These calculated values have been blurred a little, so none is exact

ZrO2 (space group P42/nmc), N migration by the interstitial mechanism, tetragonal, charge +3 by approximate r2SCAN (remark: The lowest form's or the saddle's largest moves, in the smaller cell and then in HSE06, add up to over 0.8 Å, so HSE06's value is less sure) → 3D migration barrier 0.48 eV
c-Si, B–Au defect pair (B_Si–Au_Si) by approximate HSE06 → transition level ε(−1/−2) measured from the VBM 0.94 eV
wurtzite GaN, interstitial Zr (Zr_i) diffusion, net charge +4 by approximate HSE06 (remark: In r2SCAN a form with the displaced host atom further from the guest, or the host further rearranged, lies up to 0.2 eV below the lowest compact form) → migration energy in the (0 0 1) plane 1.74 eV
4H-SiC, Mg–Al defect pair (Mg_Si–Al_Si) by approximate HSE06 (remark: at or just beyond a band edge in HSE06) → transition level ε(+1/0) measured from the VBM 0.19 eV
monoclinic Ga2O3, Zr–N defect pair (Zr_Ga–N_O) by approximate HSE06 (remark: N_O–Zr_Ga(+5) may not be converged; the host may rearrange around N_O–Zr_Ga(+5)) → E_b (positive if bound) for N_O^•••• + Zr_Ga^• → (N_O-Zr_Ga)^••••• -2.72 eV
HfZrO4 (space group Pc), H migration by the interstitial mechanism, ordered ferroelectric, charge -1 by approximate HSE06 → E_m along [0 0 1] 0.75 eV
bcc Nb, interstitial N (N_i) diffusion by approximate r2SCAN → 3D migration barrier 1.39 eV
sinoite (Si2N2O), Al–Al defect pair (Al_Si–Al_Si) by approximate HSE06 → transition level ε(−1/−2) measured down from the CBM 4.55 eV
Sc2O3 (space group Ia-3), Ge migration by the vacancy mechanism, bixbyite, on Sc's site, paired with a vacancy of Sc, charge -2 by approximate r2SCAN → 3D migration barrier 2.71 eV
zinc blende GaP, interstitial Ca (Ca_i) diffusion, doubly positive by approximate r2SCAN → 3D migration barrier 1.02 eV
wurtzite AlN (space group P63mc), Sc on Al's site next to Y on Al's site by approximate HSE06 → transition level ε(0/−1) measured from the VBM 5.38 eV
α-Al2O3 (space group R-3c), La on Al's site next to interstitial Cu by approximate HSE06 (remark: La_Al–Cu_i(+4) may not be converged) → E_b (positive if bound) for La_Al^• + Cu_i^••• → (La_Al-Cu_i)^•••• -0.62 eV
alpha-quartz SiO2, N–Mg defect pair (N_O–Mg_Si) by approximate HSE06 (remark: Mg_Si–N_O can rearrange into a lower defect) → transition level ε(+1/0) measured down from the CBM 5.41 eV
Ga1 In1 O4 Zn1 (space group P2/m), N–F defect pair (N_O–F_O), long-range-ordered alloy by approximate HSE06 → E_b (positive if bound) for neutral pair from neutral constituents 1.76 eV
monoclinic HfO2 (space group P21/c), Si on Hf's site next to Ta on Hf's site by approximate HSE06 → E_b (positive if bound) for Si_Hf^• + Ta_Hf^• → (Si_Hf-Ta_Hf)^•• 0.34 eV
diamond-cubic C, vacancy-assisted diffusion of substitutional Bi on C sites, singly negative by approximate r2SCAN (remark: r2SCAN's barrier changed by -0.99 eV from the smaller supercell to the larger, so it may not be converged in the cell's size) → 3D migration barrier 10.21 eV
rutile GeO2, Si–Sb defect pair (Si_Ge–Sb_Ge) by approximate HSE06 → E_b (positive if bound) for neutral pair from neutral constituents 0.15 eV
AlAs (space group F-43m), Cu migration by the interstitial mechanism, zinc-blende, charge +1 by approximate HSE06 → 3D migration barrier 0.23 eV
bixbyite In2O3, Sn–C defect pair (Sn_In–C_O) by approximate HSE06 → E_b (positive if bound) for neutral pair from neutral constituents 0.15 eV
HfSiO4 (space group I41/amd), Y on Hf's site next to a vacancy of O by approximate HSE06 → E_b (positive if bound) for Y_Hf′ + v_O′′ → (Y_Hf-v_O)′′′ -0.97 eV
diamond-cubic Ge (space group Fd-3m), S–Bi defect pair (S_Ge–Bi_Ge) by approximate HSE06 → E_b (positive if bound) for Bi_Ge^• + S_Ge^× → (Bi_Ge-S_Ge)^• 1.32 eV
zinc blende InP (space group F-43m), vacancy–Mg defect pair (v_P–Mg_In) by approximate HSE06 → E_b (positive if bound) for Mg_In′ + v_P^• → (Mg_In-v_P)^× 1.13 eV
2H-MoS2 (space group P63/mmc), vacancy–Se defect pair (v_Mo–Se_S) by approximate HSE06 → E_b (positive if bound) for neutral pair from neutral constituents 0.79 eV
zinc blende ZnTe, interstitial Be (Be_i) diffusion, doubly positive by approximate HSE06 → 3D migration barrier 1.23 eV